Estimates from a network trained on simulations (not calculations).

ML-r²SCAN predicts that SiO2/HfO2 (amorphous, oxide dipole layer with Ho/Sn = 75/25) (remark: a learned potential made the glass; this method failed a lab check; the HfO2 is largely crystalline) has a Vth change of -0.283 V.
ML-r²SCAN gives LaMg10TiGa4As14 (R-3m) a predicted band-gap energy of 0.00 eV.
ML-r2SCAN+rVV10 predicts that Ba2SBr2 (P-3m1) has a shear modulus G of 10.4 GPa.
ML-r²SCAN predicts that Y2Sc4S3O18 (I4_1/acd) has an electronic dielectric constant of 3.55.